ML-r2SCAN predicts that La2Mg4AgPt (Amm2) has a bare plasma frequency ω_pl of 3.03 eV.

ML-r2SCAN with hybrid band edges predicts that an amorphous SixGe1−xO2 (x = 0.8)/ML MoS2 gate stack (remark: a learned potential made the glass; this method failed a lab check) has a conduction-band offset ΔE_c (Si0.8Ge0.2O2 minus MoS2) of 2.55 eV.

ML-r2SCAN predicts that the La-Y-Ga compound La2Y3Ga4 (P2_1/c, no. 14) has a bare plasma frequency ω_pl of 1.45 eV.

ML-r2SCAN+rVV10 gives C17H15RaF2N2O2 (P-1, no. 2) an E_f of -0.37 eV per atom.

ML-r2SCAN gives MgEu3Cs2P2C2O13 (R3m, no. 160) an electronic dielectric constant of 3.37.

ML-r2SCAN+rVV10 gives the (001) surface plane of SnAg2Se2S (Cmc2_1, no. 36) a surface energy σ of 0.32 J/m2.

ML-r2SCAN+rVV10 predicts that R-3m Sb2Te2Se(0001) on I41/amd TiO2(101) (remark: this method failed a lab check) has a work of separation (WoS) of 0.27 J/m2.

ML-r2SCAN predicts that HoFe2Ge2 (I4/mmm) has a bulk resistivity at room temperature of 22.6 uOhm cm.

ML-r2SCAN+rVV10 gives Mg3TeS2 (Cmc2_1, no. 36) (remark: without LO-TO splitting) a top zone-centre optical mode of 355 cm^-1.

ML-r2SCAN with HSE06 band edges gives a nitrogen substitutional on oxygen in Ca2Se3O8 (P-1, no. 2) (remark: further charges may be stable) a trap level E_t − E_v (0/-1) of 2.19 eV.

ML-HSE06 + spin-orbit coupling predicts that the interface of InAs with Hg0.25Zn0.625Cd0.125S0.5Te0.5, pseudomorphic on InAs0.6875P0.3125(110) (remark: this method failed a lab check) has a CBO (Hg0.25Zn0.625Cd0.125S0.5Te0.5 relative to InAs) of 0.41 eV.

ML-r2SCAN predicts that the Nb-Ga-Ag-Ir compound NbGaAgIr (P-3m1, no. 164) has a bulk resistivity at room temperature of 44.7 uOhm cm.

ML-r2SCAN gives Fe4Bi6O15 (P2/m) an optical dielectric constant calculated with r2SCAN of 6.18.

ML-r2SCAN+rVV10 gives NbIn15As16 (I-43m) a modulus of rigidity of 25.7 GPa.

ML-r2SCAN+rVV10 with HSE06 band edges gives the monoclinic Al2O3(100)/NaLuS2(10-14) heterointerface, lattice match 2 a VBO (Al2O3 relative to NaLuS2) of -2.40 eV.

ML-r2SCAN gives Ba3RuSn2 (Pnma) a predicted E_gap of 0.00 eV.

ML-r2SCAN+rVV10 predicts that Pmn21 Cu3PSe4(010) on P-3m1 Ge2As2Te5(0001) (remark: this method failed a lab check) has a work of separation (WoS) of 0.32 J/m2.

ML-r2SCAN predicts that MnDyAsO (P4/nmm, no. 129) (remark: without LO-TO splitting) has a top zone-centre optical mode of 476 cm^-1.

ML-r2SCAN predicts that the (104) surface of LaTa6Al4Ru3Rh4 (P4/mmm) has a ΔE_S* (r2SCAN) of -3.29 eV.

an ML model of a learned potential gives a-Ga6Ge19As48Te27 a volumetric mass density of 5.03 g/cm^3.

ML-r2SCAN predicts that ZrAl3C3 (P63/mmc) has a predicted E_gap of 0.00 eV.

ML-r2SCAN gives O and Mg on each other's sites in lanthanum magnesium platinum oxide La2MgPtO6 (R-3, no. 148) (charge: 0) a formation energy of a pair of neighbouring anti-site defects of 6.59 eV.

ML-r2SCAN+rVV10 with HSE06 band edges gives Y2C(0001)/Sb2S3(100) (remark: this method failed a lab check) an E_c − E_F at the interface of 0.50 eV.

ML-r2SCAN predicts that Sc and Al on each other's sites in Sc5Al2 (R-3m) (charge: 0) has a formation energy of a pair of neighbouring anti-site defects of 1.68 eV.